Rough figures, taken from calculations and perturbed at random

α-Al2O3 (space group R-3c), Cl in place of one O atom next to a Zn_Al substitution
functional: approximate HSE06
+1/0 thermodynamic level below the CBM: 7.57 eV

zinc-blende GaAs, 1NN complex of the Ga-on-As substitution with the Si-on-As substitution
functional: approximate HSE06
-2/-3 transition level relative to the CBM (downward): 0.63 eV

wurtzite GaN, interstitial H beside Fe substituting for Ga
functional: approximate HSE06
distance of the +1/0 level below the conduction band: 1.95 eV